A fitted model's guesses for real and hypothetical materials (not calculations).

When Ca5Hf10Zr8Al4Sn (P4mm) is calculated with ML-r²SCAN, the lowest Drude plasma frequency is 1.21 eV.